Formula	Space group	System	Theory	Remark	ε(0/1-) − E_v [eV]
tetragonal BaMoO4	I41/a	N on the O site (N_O)	ML-r²SCAN with HSE06 band edges	further charges may be stable	2.55